Formula; Symmetry; System; Functional; Remark; Result
Rh₂NiNb; Fm3̄m, no. 225; -; ML-DFT-r2SCAN; -; plasma frequency 3.58 eV
Ba (110) in contact with rock salt-type TiC (001); -; -; ML-r²SCAN+rVV10; this method failed a lab check; work of interfacial separation per unit area 1.36 J m-2
a-Ti₀.₈₇Pb₀.₁₃Ox; -; -; ML-r²SCAN with HSE06's shift; "a learned potential made the glass; this method failed a lab check"; estimated E_Tauc 3.79 eV
Mg₄AlTaN₆; Cm, no. 8; -; ML-DFT-r2SCAN; -; formation energy -1.09 eV atom⁻¹
TaBeB; P6₃/mmc, no. 194; -; ML-DFT-PBEsol; -; resistivity ρ at 300 K 9.3 micro-ohm cm
V₂AlC (0001) [P6₃/mmc] on top of TiS₂ (0001) [P3̄m1]; -; -; ML-r²SCAN+rVV10 with HSE06 band edges; this method failed a lab check; n-type barrier height 0.19 eV
Te8H14O2Nb2; P-1; -; ML-r²SCAN+rVV10; -; estimated E_gap 0.59 eV
Li₄Sr₂AsTe₂Br; P3m1, no. 156; -; ML-r²SCAN+rVV10; -; estimated E_gap 1.98 eV
GdHCl₂; P2₁/m, no. 11; (201̄) facet; ML-r²SCAN+rVV10; -; surface energy 0.20 J m-2
amorphous Sb66Ta34 oxide; -; -; ML-DFT-r2SCAN; a learned potential made the glass; formation energy per atom (ΔE_f) -2.10 eV atom⁻¹
La₂O₃; Ia3̄, no. 206; C atom occupying an O lattice site, in the growth environment that most promotes this defect; ML-r²SCAN with HSE06 band edges; further charges may be stable; formation energy ΔE_f with the Fermi level at the center of the bandgap 2.65 eV
amorphous Al42Si41B17 oxynitride with 40% N; -; -; ML-r²SCAN with HSE06's shift; "a learned potential made the glass; this method failed a lab check"; estimated E_Tauc 5.22 eV
BaGa₂O₄; P2₁, no. 4; (001) facet; ML-DFT-r2SCAN; -; ionization potential 5.22 eV
InS (0001) [P6₃/mmc] with an InGaAs₂ (112) [P4̄m2] [zincblende (110)] overlayer; -; -; ML-r²SCAN+rVV10; this method failed a lab check; interface separation energy 0.23 J m-2
Se₆Te₂F₁₂; P2₁/c, no. 14; -; ML-DFT-r2SCAN; -; electronic part of the relative permittivity at the r²SCAN level 3.92
BaCd₂SbP; P3m1, no. 156; Cd diffusion via vacancies, path: the easiest; ML-r²SCAN+rVV10 on a learned potential's paths; -; migration barrier E_m 0.84 eV